ML-r2SCAN meta-GGA gives dilute-limit Se incorporation in bcc Ag a dissolution energy from the elemental solute of 0.12 eV.